Estimated by a model fitted to DFT

[ML-predicted hybrid DFT (HSE06)] tetragonal SrTiO3 (I4/mcm), Mo on Ti's site next to Zn on Sr's site (remark: shallow levels aren't counted): transition level above valence band (0/-2) = 3.33 eV
[ML-predicted hybrid DFT (HSE06)] IGZO (InGaZnO4) (P2/m), complex formed by Li at the Zn position and Y at the Ga position, ordered alloy phase (remark: shallow levels aren't counted): transition level above valence band (+1/0) = 0.31 eV
[estimated hybrid DFT (HSE06)] MgO (Fm-3m), N on O's site next to interstitial C (remark: shallow levels aren't counted): transition level above valence band (-2/-3) = 5.89 eV
[ML-predicted hybrid DFT (HSE06)] hexagonal gallium nitride, complex formed by F at the N position and Sr at the Ga position (remark: shallow levels aren't counted): transition level above valence band (+1/-1) = 3.04 eV
[surrogate hybrid DFT (HSE06)] wurtzite zinc oxide (P63mc), complex formed by Mo at the Zn position and the Cl interstitial (remark: shallow levels aren't counted): transition level above valence band (+3/+2) = 1.23 eV
[surrogate hybrid DFT (HSE06)] 2H-aluminum nitride, complex formed by Mn at the Al position and the Ni interstitial (remark: shallow levels aren't counted): transition level above valence band (+1/0) = 1.88 eV
[estimated hybrid DFT (HSE06)] baddeleyite (zirconium dioxide), complex formed by Mo at the Zr position and S at the O position (remark: shallow levels aren't counted): transition level above valence band (0/-1) = 4.3 eV
[surrogate hybrid DFT (HSE06)] corundum (aluminum oxide), complex formed by Si at the Al position and Si at the O position (remark: shallow levels aren't counted): transition level above valence band (+3/+1) = 2.64 eV